This document contains no calculations or measurements, only machine-learned estimates of what each named method would give. Some random noise has been added.

The value we adopt for the surrogate HSE06 binding energy (neutral pair relative to its separate neutral parts, positive if bound) of a defect pair in monolayer WS2 with a vacancy on the W sublattice next to B at a site normally held by W is 1.7 eV.
Going by surrogate HSE06, the pairwise binding energy for the nearest-neighbour configuration of a single Ru interstitial and Si substituting for P in InP (F-43m) (remark: all defects neutral) should be 1.80 eV.
The surrogate HSE06 functional places the neutral binding energy (referenced to the two isolated neutral defects, positive if pairing is favoured) for a pair of adjacent defects in 4H-SiC comprising Sb occupying one C site and interstitial Au at 2.1 eV.
With exchange and correlation described by surrogate HSE06, the binding energy for a pair of adjacent defects in tetragonal SrTiO3 comprising the Si-on-Ti substitution and the Li_i defect (remark: all defects neutral) is 0.70 eV.
Within the surrogate HSE06 approximation, the pair binding energy (energy of the isolated neutral defects minus that of the neutral pair) for the 1NN complex of an extra N atom between lattice sites with one Cr atom in an interstitial position in SrTiO3 (I4/mcm) takes the value 4.5 eV.
Method: surrogate HSE06; property: binding energy (neutral pair relative to its separate neutral parts, positive if bound); structure: a single Au adatom captured by an empty W lattice site in monolayer WS2; value: 3.1 eV.
The table lists the surrogate HSE06 pair binding energy (energy of the isolated neutral defects minus that of the neutral pair) for a complex of Ag at an interstitial site and a single Mo interstitial at nearest-neighbour separation in ZrO2 as 0.1 eV.
Our surrogate HSE06 estimate of the binding energy (cost of moving the two defects far apart, all species neutral) for substitutional C on the S site paired with Br occupying one S site at nearest-neighbour distance in zinc-blende ZnS is 3.3 eV.
This section concerns an extra Cu atom between lattice sites with one Re atom in place of a host Zr atom as its nearest neighbour in Hf0.5Zr0.5O2 in hafnia's polar orthorhombic form, with Hf and Zr in alternate (001) planes, whose neutral-state binding energy in surrogate HSE06 is about 3.58 eV.
What does surrogate HSE06 give for the binding energy (energy released when two neutral defects form a neutral pair) of the Cd_N substitutional defect and W occupying one N site side by side in Si2N2O? 1.39 eV.
If surrogate HSE06 is used for a pair of adjacent defects in Si2N2O comprising one P atom in place of a host N atom and H occupying one O site (remark: all defects neutral), the resulting pair binding energy is 0.5 eV.
According to surrogate HSE06, the defect binding energy (pair and separate parts all uncharged, positive means bound) for vanadium occupying one N site and interstitial Zn on neighbouring sites in orthorhombic Si2N2O equals 0.69 eV.
The surrogate HSE06 prediction for the defect-pair binding energy of a single Cu interstitial and Mn substituting for Mg on neighbouring sites in rock-salt MgO (remark: all defects neutral) is 1.59 eV.
What does surrogate HSE06 give for the pair dissociation energy (energy needed to split the neutral pair into isolated neutral defects) of Si substituting for O with P on the O sublattice as its nearest neighbour in La2O3? 0.01 eV.
The table lists the surrogate HSE06 pair stabilization energy (energy saved by combining two neutral defects into a neutral complex) for an empty Ti lattice site next to the Mo-on-Ti substitution in tetragonal SrTiO3 as 2.47 eV.
This section concerns one Ni atom in an interstitial position in the first coordination shell of the Au interstitial in GaAs (F-43m) (remark: all defects neutral), whose defect-defect binding energy in surrogate HSE06 is 1.00 eV.
In the surrogate HSE06 description of one Ru atom in place of a host Sr atom and the N_O substitutional defect side by side in tetragonal SrTiO3 (remark: all defects neutral), the defect-pair binding energy is 2.60 eV.
Using surrogate HSE06, we find that the pair dissociation energy (energy needed to split the neutral pair into isolated neutral defects) for one Se atom in place of a host O atom in the first coordination shell of an extra Pt atom between lattice sites in LaAlO3 is about 0.3 eV.
